Estimated by a model fitted to DFT

Crystal & Symmetry & System & Method & Remark & Position of the -2/-3 level above the VBM [eV] \\
\hline
monoclinic HfO2 & P21/c & complex of a Fe atom occupying a Hf site and W substituting for Hf & estimated HSE06 & shallow levels aren't counted & 5.33 \\